# ML estimates for known or invented materials (not simulated directly)

P63/mmc Zn(0001)/Cc Cu2SiS3(010) Schottky contact by ML-r2SCAN+rVV10 with HSE06 band edges (remark: this method failed a lab check) → electron barrier 1.50 eV
amorphous Si0.9Ta0.1O1.25N0.53 gate dielectric on monolayer WS2 by ML-r2SCAN with hybrid band edges (remark: a learned potential made the glass; this method failed a lab check) → electron barrier 1.75 eV
SrAg2In2 in Pnma, (010) surface by ML-RPBE → adsorption energy of OH by RPBE -1.12 eV
I4/mmm BaO2(110) on top of P21/c La2Si2O7(001) by ML-r2SCAN+rVV10 with HSE06 band edges → valence offset (film less substrate) 1.56 eV
La3Be2AsPt2Se8 in #63 by ML-r2SCAN+rVV10 → plasma frequency 2.23 eV
YSn3/4H-SiC(000-1) metal-semiconductor junction by ML-DFT-r2SCAN → interface energy 1.24 J/m²
a-Si33Ti2.1O54.5N10.4 by ML-DFT-r2SCAN (remark: a learned potential made the glass) → predicted gap with tail states 2.52 eV
a-Al26.6Si12.9La2.1O37.4N21 by an ML model of a learned potential → density 3.17 g/cm³
C8H8AgP3O3 in #1 by ML-r2SCAN+rVV10 → hole mass 4.1 m_e
VSO4 in P21/c by ML-r2SCANh → predicted band gap 3.01 eV
Ba11Bi2P3F21 in #55, interstitial F (F(i)) by ML-DFT-HSE06 (remark: further charges may be stable) → transition level above valence band (0/-1) 0.36 eV
amorphous antimony-phosphorus-selenium (51 at.% Sb, 5 at.% P and 44 at.% Se) by ML-r2SCAN+rVV10 (remark: a learned potential made the glass) → formation energy -0.08 eV/atom
P63/mmc SrCuAs(0001) on I-42d CaGeN2(110) by ML-r2SCAN+rVV10 with HSE06 band edges → valence offset (film less substrate) 2.28 eV
Nb3V3Cu3SiAg6 in I4/mmm by ML-DFT-r2SCAN → plasma frequency 3.44 eV
Ba2As6P in Cc by ML-G0W0 with spin-orbit coupling → predicted band gap 1.50 eV
amorphous Sb66Y34 oxynitride with 14% N by ML-DFT-r2SCAN (remark: a learned potential made the glass) → formation energy -2.11 eV/atom